Output of a DFT surrogate for materials that may not exist (not first-principles results)

We ran ML-DFT-HSE06 on a selenium-on-cadmium antisite defect (Se_Cd) in Cd₄Se₃S (space group R3m) (remark: further charges may be stable) and found that its transition level ε(1+/0) measured from the VBM is 0.43 eV.

When Cd₂TlLiSe₄ (space group I4̄2m) is calculated with ML-DFT-r2SCAN, the electronic part of the relative permittivity at the r²SCAN level is 6.84.

We ran ML-DFT-r2SCAN on Hf₄Au₃Na₅O₁₂ (space group P6̄2m) (remark: without LO-TO splitting) and found that its highest-frequency Γ mode without LO–TO splitting is 757 1/cm.

When amorphous gallium-arsenic-antimony-selenium (12 at.% Ga, 9 at.% As, 20 at.% Sb and 59 at.% Se) is calculated with an ML model of a learned potential, the density is 4.92 g/cc.